About these data: all values are estimated by a machine-learned model of the named method and are neither calculated nor measured. Some random noise has been added.

For the B_Si–C_Ge complex in zinc-blende Si0.5Ge0.5 (alloy with ordered site occupancy), the binding energy (energy released on pairing) for neutral defects at the surrogate HSE06 level of theory is -0.5 eV.
For the E_bind (neutral defects, isolated defects minus complex) of the Li_Si–F_Si pair in zinc blende Si₀.₅Ge₀.₅ (F-43m, #216, an ordered alloy), surrogate HSE06 yields 1.5 eV.
For a single Zr interstitial added to a vacant site bordered by four N in substitutional positions in diamond cubic Si (Fd-3m, #227), surrogate HSE06 gives the interstitial trapping energy (energy before capture minus energy after, neutral charge states throughout) as 1.3 eV.
For a S–Al defect pair (S_Si–Al_i) in zincblende Si0.5Ge0.5 (ordered alloy structure), the complex binding energy (positive = bound) for neutral pair from neutral constituents expected from surrogate HSE06 is 2.36 eV.
The surrogate HSE06 functional places the binding energy (positive if they attract) (between neutral defects) for interstitial Au next to interstitial Li in diamond cubic Si (Fd-3m) at 0.6 eV.
In surrogate HSE06, the incremental binding energy (separate cluster and interstitial minus the combined complex, all neutral) associated with the C4V cluster in α-Ge with a single Ti interstitial attached is 5.2 eV.
Next is the (Cr_i + Ag_i) complex in zinc-blende Si0.5Ge0.5 (long-range-ordered alloy), where surrogate HSE06 puts the binding energy of the complex for neutral pair from neutral constituents (positive means attraction) at 0.67 eV.
The surrogate HSE06 binding energy (positive if they attract) (between neutral defects) for Y on Ge's site next to interstitial Ru in zinc-blende SiGe (F-43m, an ordered alloy) is 2.27 eV.
Turning to a single Mo interstitial attached to a complex of one vacancy and two Se on adjoining lattice sites in diamond cubic Si, the surrogate HSE06 trapping energy (energy released when the neutral cluster binds one more neutral interstitial) amounts to 2.1 eV.
The total binding energy (fully separated minus clustered, neutral charge states throughout) that surrogate HSE06 assigns to a cluster of two B and one Si substituted next to a vacancy in diamond-cubic Ge (Fd-3m) is -0.01 eV.
